Task: estimate the ML-r²SCAN result for Fe7Ga8 (C2221).
Answer: energy by which FM order is favored over the best competing order 18 meV per magnetic atom

Task: estimate the ML-r²SCAN+U result for Tl3CeCl6 (P21/c).
Answer: magnetization 0.04 T